Neural-network predictions for known or invented materials (not first-principles results):

ML-HSE06, of the electrons alone, at long wavelengths gives Cs2 O9 Se2 Sr1 [Cc] a Δn of 0.027.
ML-r2SCAN gives Cd1 In2 S4 [I-4] a Δn of 0.015.
ML-r2SCAN predicts that Ca5 F1 O12 P3 [P63/m] has a Δn of 0.006.
ML-r2SCAN+rVV10 and PBEsol+U predicts that CrBi4AsSe4S6 [C2/m] has a Δn of 0.772.